Compound & Space group & Functional & Result \\
\hline
Ge$_{12}$H$_{16}$OS$_2$ & P$\bar{1}$, triclinic & ML-r²SCAN+rVV10 & m$_e$* 1.06 m₀ \\
Mo$_3$W$_2$Ta$_4$ & P6$_3$/mmc, hexagonal & ML-DFT-r2SCAN & plasma frequency 5.22 eV \\